formula & symmetry & system & theory & result \\
\hline
Hf$_{2}$Zr$_{4}$BiAs$_{4}$ & Cmc2$_{1}$ & - & ML-r²SCAN & unscreened Drude ħω_p 2.22 eV \\
Mg$_{2}$ZrTiGe$_{2}$O$_{10}$ & P$\bar{1}$ & 300 K & ML-r²SCAN & Γ$_{4ph}$ as a percentage of Γ$_{total}$ for heat-carrying phonons 12.3 \\